A fitted model's guesses for known or invented materials:

With ML-r²SCAN+rVV10 with HSE06 band edges, we obtain for P-3m1 Ag2F(01-11) on Pmc21 AlInN2(010) [wurtzite (10-10)] (remark: this method failed a lab check) an electron barrier of 1.25 eV.

With ML-r²SCAN+rVV10 with HSE06 band edges, we obtain for ZrN(100) on a Si2N2O(100) substrate (remark: this method failed a lab check) an electron barrier of 3.45 eV.

Calculations on Ta2N(11-2-1) on a CdTe(110) substrate with ML-r²SCAN+rVV10 with HSE06 band edges (remark: this method failed a lab check) yield an electron barrier of -0.03 eV.

Calculations on LaSe(100) on a BaO(100) substrate with ML-r²SCAN+rVV10 with HSE06 band edges (remark: this method failed a lab check) yield an electron barrier of -0.17 eV.

With ML-r²SCAN+rVV10 with HSE06 band edges, we obtain for Pt(100) on a CaO(100) substrate (remark: this method failed a lab check) an electron barrier of 2.88 eV.

With ML-r²SCAN+rVV10 with HSE06 band edges, we obtain for LaZn(110) on a GaSb(100) substrate, fit 4 (remark: this method failed a lab check) an electron barrier of 0.41 eV.

Calculations on CuSe2(010) on a SiB3(010) substrate with ML-r²SCAN+rVV10 with HSE06 band edges (remark: this method failed a lab check) yield an electron barrier of 0.83 eV.

Calculations on Ti3Al(0001) on a SrZn2P2(0001) substrate with ML-r²SCAN+rVV10 with HSE06 band edges (remark: this method failed a lab check) yield an electron barrier of 0.50 eV.

Calculations on NbAs(001) on a Nb2O5(100) substrate with ML-r²SCAN+rVV10 with HSE06 band edges (remark: this method failed a lab check) yield an electron barrier of 0.41 eV.

Calculations on Co2Si(101) on a c-BN(110) substrate with ML-r²SCAN+rVV10 with HSE06 band edges (remark: this method failed a lab check) yield an electron barrier of 3.14 eV.

With ML-r²SCAN+rVV10 with HSE06 band edges, we obtain for TmTl(110) on an InGaO3(0001) substrate (remark: this method failed a lab check; 4f levels left out) an electron barrier of -0.44 eV.

Calculations on Pd3Sn(111) on a CuGaSe2(110) substrate with ML-r²SCAN+rVV10 with HSE06 band edges (remark: this method failed a lab check) yield an electron barrier of 0.48 eV.

With ML-r²SCAN+rVV10 with HSE06 band edges, we obtain for LaRh2(111) on an Y3TaO7(110) substrate (remark: this method failed a lab check) an electron barrier of 0.90 eV.

With ML-r²SCAN+rVV10 with HSE06 band edges, we obtain for Fm-3m Pt(111) on Pnma NdScO3(100) (remark: this method failed a lab check; 4f levels left out) an electron barrier of 3.24 eV.

Calculations on Pm-3m SrTl(100) on P-31m CaSb2O6(10-12) with ML-r²SCAN+rVV10 with HSE06 band edges (remark: this method failed a lab check) yield an electron barrier of 0.04 eV.

Calculations on Os(10-10) on a tetragonal BaTiO3(210) substrate with ML-r²SCAN+rVV10 with HSE06 band edges (remark: this method failed a lab check) yield an electron barrier of 0.38 eV.

With ML-r²SCAN+rVV10 with HSE06 band edges, we obtain for P63/mmc Hf(0001) on P63/mmc CuScO2(10-10) (remark: this method failed a lab check) an electron barrier of 1.49 eV.

Calculations on Ti5Se4(110) on a LaOF(101) substrate with ML-r²SCAN+rVV10 with HSE06 band edges (remark: this method failed a lab check) yield an electron barrier of 2.32 eV.

Calculations on Cu(111) on a RbSmS2(10-14) substrate with ML-r²SCAN+rVV10 with HSE06 band edges (remark: this method failed a lab check; 4f levels left out) yield an electron barrier of 0.69 eV.

With ML-r²SCAN+rVV10 with HSE06 band edges, we obtain for Fm-3m Au(111) on Fm-3m NaBr(100), fit 3 (remark: this method failed a lab check) an electron barrier of 2.89 eV.

Calculations on Cmcm Y3Ge4(001) on P-3m1 SrMg2Sb2(0001) with ML-r²SCAN+rVV10 with HSE06 band edges (remark: this method failed a lab check) yield an electron barrier of 0.63 eV.

With ML-r²SCAN+rVV10 with HSE06 band edges, we obtain for P63/mmc AlTi4N3(0001) on I4/mcm AgAuF4(110) (remark: this method failed a lab check) an electron barrier of 1.03 eV.

With ML-r²SCAN+rVV10 with HSE06 band edges, we obtain for CoPt(001) on a Si(100) substrate (remark: this method failed a lab check) an electron barrier of 0.62 eV.

With ML-r²SCAN+rVV10 with HSE06 band edges, we obtain for MoP(10-10) on an AgCu2PS4(110) substrate (remark: this method failed a lab check) an electron barrier of 1.63 eV.